tetragonal GeO2(110) covered by monoclinic Al2O3(100)
functional: ML-r2SCAN+rVV10
remark: this method failed a lab check
work of interfacial separation: 0.59 J/m^2

AsAu3N20O56 (P-1, no. 2)
functional: ML-HSE06+D3
predicted bandgap energy: 3.30 eV

VB(101) (CrB type) covered by Ir(111)
functional: ML-r2SCAN+rVV10
remark: this method failed a lab check
work of separation (WoS): 5.01 J/m^2

ORa2Te (P4/nmm, no. 129)
functional: ML-HSEsol
static dielectric constant ε0: 16.0